Machine-learning estimates, not calculations

Fm-3m NbC(100) on Pm-3m MgAg(110) by surrogate r²SCAN+rVV10 → work of separation (WoS) 1.8 J m⁻²
hexagonal CdS (0001)B with a fcc Au (110) overlayer by surrogate r²SCAN+rVV10 (remark: this method failed a lab check: work of separation) → work of separation (WoS) 1.3 J m⁻²
orthorhombic Rb2S5 (001) with an orthorhombic BaCl2 (100) overlayer by surrogate r²SCAN+rVV10 → work of separation (WoS) 0.3 J m⁻²
trigonal BaMg2Sb2 (0001) with a hexagonal SrAg5 (11-21) overlayer by surrogate r²SCAN+rVV10 (remark: this method failed a lab check: work of separation) → work of separation (WoS) 1.1 J m⁻²
P63mc Ru7B3(0001) on Fm-3m PtIn2(111) by surrogate r²SCAN+rVV10 → work of separation (WoS) 2.8 J m⁻²
tetragonal TiGa3 (112) with a cubic TaIr3 (100) overlayer by surrogate r²SCAN+rVV10 → work of separation (WoS) 4.6 J m⁻²
Sr (111)/MoC (10−10) (tungsten carbide structure) by surrogate r²SCAN+rVV10 (remark: this method has passed no lab check, and failed one on pairs that react) → interfacial cleavage energy 2.5 J m⁻²
body-centered tetragonal In (110) with a hexagonal Cr2AlC (0001) overlayer by surrogate r²SCAN+rVV10 → work of separation (WoS) 3 J m⁻²
monoclinic CuAl (10-1) with a fcc Co (110) overlayer by surrogate r²SCAN+rVV10 → work of separation (WoS) 3.8 J m⁻²
tetragonal PdHg (110) with a C40 NbGe2 (0001) overlayer by surrogate r²SCAN+rVV10 → work of separation (WoS) 2.4 J m⁻²
P4/mbm V3B2(201) on Pm-3m KZnF3(110) by surrogate r²SCAN+rVV10 (remark: this method failed a lab check: work of separation) → work of separation (WoS) 1.9 J m⁻²
wurtzite CuI (11-20) with a tetragonal Nb5Se4 (110) overlayer by surrogate r²SCAN+rVV10 (remark: this method failed a lab check: work of separation) → work of separation (WoS) 0.4 J m⁻²
B27-TiB (001) with a tetragonal NbAs (001) overlayer by surrogate r²SCAN+rVV10 → work of separation (WoS) 4.3 J m⁻²
orthorhombic YSi (001) with a cubic Sr3SnO (100) overlayer by surrogate r²SCAN+rVV10 → work of separation (WoS) 1.4 J m⁻²
cubic CdS (110) with a pyrochlore Ca2Nb2O7 (110) overlayer by surrogate r²SCAN+rVV10 → work of separation (WoS) 0.4 J m⁻²
cubic ZrIr3 (100) with a cubic SrPd2 (111) overlayer by surrogate r²SCAN+rVV10 → work of separation (WoS) 2.9 J m⁻²
tetragonal TiGa3 (001) with a tetragonal Hf3Te2 (001) overlayer by surrogate r²SCAN+rVV10 → work of separation (WoS) 1.3 J m⁻²
I41/amd Sn(100) on F-43m GaSb(111)A by surrogate r²SCAN+rVV10 (remark: this method failed a lab check: work of separation) → work of separation (WoS) 0.7 J m⁻²
bcc W (110) with a hexagonal MnAs (10-10) overlayer by surrogate r²SCAN+rVV10 → work of separation (WoS) 3 J m⁻²
fluorite CaF2 (111) with a cubic ScPt (110) overlayer by surrogate r²SCAN+rVV10 (remark: this method failed a lab check: work of separation) → work of separation (WoS) 0.9 J m⁻²
Ir (001)/LaScO3 (010) (orthorhombic perovskite structure) by surrogate r²SCAN+rVV10 (remark: this method failed a lab check: a work of adhesion's change between two substrates) → interfacial cleavage energy 1.6 J m⁻²
Ag (111)/Sn-terminated Zr2SnC (0001) (211 MAX structure) by surrogate r²SCAN+rVV10 (remark: this method has passed no lab check, and failed one on pairs that react) → interfacial cleavage energy 2 J m⁻²
Nb (110)/CdF2 (110) (fluorite structure) by surrogate r²SCAN+rVV10 (remark: this method failed a lab check: a work of adhesion's change between two substrates) → interfacial cleavage energy 2.5 J m⁻²
I-42d CuGaTe2(110) on F-43m BeSe(110) by surrogate r²SCAN+rVV10 → work of separation (WoS) 0.2 J m⁻²
P-62m TaN(11-20) on Im-3m K(110) by surrogate r²SCAN+rVV10 → work of separation (WoS) 1.2 J m⁻²
tetragonal SrS2 (112) with a cubic CrN (100) overlayer by surrogate r²SCAN+rVV10 → work of separation (WoS) 1.2 J m⁻²
cubic FeNi3 (100) with an orthorhombic CuTe (001) overlayer by surrogate r²SCAN+rVV10 → work of separation (WoS) 1.7 J m⁻²
orthorhombic Sr2PdO3 (001) with a MAX-phase V2GaC (10-10) overlayer by surrogate r²SCAN+rVV10 (remark: this method failed a lab check: work of separation) → work of separation (WoS) 1 J m⁻²
Pnnm FeP2(010) on P63mc AlN(11-20) by surrogate r²SCAN+rVV10 → work of separation (WoS) 2.1 J m⁻²
hexagonal Be (10-11) with a tetragonal TiAl3 (001) overlayer by surrogate r²SCAN+rVV10 → work of separation (WoS) 3.3 J m⁻²
Heusler Co2MnSn (100) with a cubic LaTe (100) overlayer by surrogate r²SCAN+rVV10 → work of separation (WoS) 2.3 J m⁻²
P42/mnm RuO2(110) on Fm-3m PaAs(100) by surrogate r²SCAN+rVV10 → work of separation (WoS) 4.1 J m⁻²